Properties predicted by machine learning for real and hypothetical materials (not simulated directly):

Crystal  Symmetry  Method  Interband ε2 (5 eV)
BaLa3ZnNiAu11  P4mm  ML-r2SCAN meta-GGA  6.6
NbAu2  Cmcm  ML-r2SCAN meta-GGA  10
YRh4Pt  F-43m  ML-r2SCAN meta-GGA  7.4
CaInGaBi  Pmmm  ML-r2SCAN+rVV10  4.9
Au8In  I4/mmm  ML-r2SCAN meta-GGA  4.6
Ca2NiIn5  Cmcm  ML-r2SCAN meta-GGA  4.3
Mg4TaAuAg2  P-6m2  ML-r2SCAN meta-GGA  4.1
Ba2PdAu  R-3m  ML-r2SCAN meta-GGA  3.9